A fitted model's guesses for materials that may not exist

| compound | space group | method | remark | result |
|---|---|---|---|---|
| film of PdCu₃ on ZnO(0001) | - | ML-DFT (r2SCAN) | - | areal energy density of the interface 1.28 J m⁻² |
| YLaLi₂Ra₂O₆ | P1̄, No. 2 | ML-DFT (r2SCAN) | - | formation energy per atom -2.91 eV/atom |
| Al₉Ga₂Cu | P4/mmm, No. 123 | ML-DFT (r2SCAN) | - | formation energy per atom 0.05 eV/atom |
| Ba₀.₅Sr₀.₅Sn₀.₅Ti₀.₅O₃/NaSbO₃, strained to SrTiO₃ (001) | - | an ML model of a dielectric-dependent hybrid+SOC | this method failed a lab check | valence band discontinuity ΔE_v (positive if higher in the first layer) 0.53 eV |
| Y0.5Bi0.5InO3/Ba0.5Pb0.5TiO3 on SrTiO3(001) | - | an ML model of a dielectric-dependent hybrid+SOC | this method failed a lab check | valence band discontinuity ΔE_v (positive if higher in the first layer) 0.00 eV |
| GaSb/In₀.₆₈₇₅Al₀.₃₁₂₅As, strained to InP (001) | - | ML-HSE06+SOC | this method failed a lab check | conduction band discontinuity ΔE_c (positive if higher in the second layer) -0.62 eV |
| TiN(001) on MgTiO3(0001) (ilmenite structure) | - | ML-r2SCAN+rVV10 with HSE06 band edges | - | Φ_Bn 0.73 eV |
| Cd4GaCu2AsS8 | P-1 | ML-HSE06 with spin-orbit coupling | - | predicted energy band gap 1.76 eV |